Estimated by a model fitted to DFT

ML-r²SCAN run on 3C-carborundum, Niᵢ migration, +1 charge state finished: migration barrier = 1.66 eV
ML-predicted r²SCAN run on diamond-cubic elemental silicon, Wᵢ migration, +2 charge state finished: migration barrier = 1.63 eV
surrogate r²SCAN run on wurtzite zinc monoxide, Mnᵢ migration, +1 charge state finished: migration barrier = 0.75 eV
estimated HSE run on AlAs in F-43m, Mo migration by the interstitial mechanism, zinc-blende, charge +3 finished: migration barrier = 1.98 eV
surrogate r²SCAN run on bulk 2H-tungsten(IV) sulfide, Gaᵢ migration, +3 charge state finished: migration barrier = 1.06 eV
ML-predicted HSE run on rhombohedral lanthanum aluminium oxide, Niᵢ migration, neutral finished: migration barrier = 1.26 eV
surrogate HSE run on polar orthorhombic hafnium(IV) oxide, Feᵢ migration, +2 charge state finished: migration barrier = 2.92 eV
estimated r²SCAN run on ZrN in Fm-3m, Cu migration by the vacancy mechanism, rock-salt, on N's site, paired with a vacancy of N finished: migration barrier = 3.56 eV